Output of a DFT surrogate for known or invented materials (not simulated directly).

1. β-Ga<sub>2</sub>O<sub>3</sub>/β-Al<sub>0.25</sub>Ga<sub>1.75</sub>O<sub>3</sub> heterostructure, coherently strained to (001)-oriented β-Al<sub>1.5</sub>Ga<sub>0.5</sub>O<sub>3</sub>: an ML model of a dielectric-dependent hybrid + spin-orbit coupling (remark: this method failed a lab check) CBM of β-Al<sub>0.25</sub>Ga<sub>1.75</sub>O<sub>3</sub> relative to β-Ga<sub>2</sub>O<sub>3</sub> 0.2 eV
2. Ag2 Be1 Ge1 Te4 in Pc, temperature: 300: ML-DFT (r2SCAN) isotopically pure average lattice thermal conductivity at 300 K (r2SCAN, BTE) 1.2 W m-1 K-1
3. Li2 S4 Sr1 Th1 in P2/m: ML-r²SCAN+rVV10 m<sub>h</sub> 1.3 mₑ
4. a-PTiNbO<sub>x</sub> (P:Ti:Nb = 47:31:22): ML-r²SCAN+rVV10 (remark: a learned potential made the glass) modulus of elasticity in tension 67 GPa
5. Ba3Rh on amorphous HfSiO4: ML-DFT (r2SCAN) (remark: a learned potential made the glass; this method failed a lab check) WF_eff 3.6 eV
6. Sb1 Sc2 Se1 (10-12) surface in P6<sub>3</sub>/mmc: ML-r²SCAN+rVV10 work function 3.1 eV
7. Sc in Al at 550 K: ML-DFT (r2SCAN) free energy of solute segregation to grain boundaries -0.4 eV
8. Ba2 Ge3 Li1 in P6/mmm, Ge diffusion via vacancies, path: the easiest: ML-r²SCAN on a learned potential's paths diffusion energy barrier 1.0 eV
9. Ga1 La1 Mg2 O5 in P2<sub>1</sub>/c: ML-DFT (PBEsol) estimated E<sub>gap</sub> 3.3 eV
10. NbCo2Ga on InGaAs2(001): ML-r²SCAN with HSE06 band edges (remark: this method failed a lab check) n-type Schottky barrier height -0.1 eV
11. amorphous HfO<sub>2</sub>–largely disordered Zr<sub>3</sub>Ti interface: ML-DFT (r2SCAN) (remark: a learned potential made the glass) work per unit area to separate the interface without relaxation 4.1 J/m²
12. Ag<sub>3</sub>PSe<sub>4</sub>(010) on top of TiS<sub>2</sub>(0001): ML-r²SCAN+rVV10 with HSE06 band edges VBM of Ag<sub>3</sub>PSe<sub>4</sub> relative to TiS<sub>2</sub> -0.1 eV